Li2AlPb (F-43m) was studied in ML-PBEsol+SOC, where its electrical resistivity at 300 K equals 18.5 uOhm cm.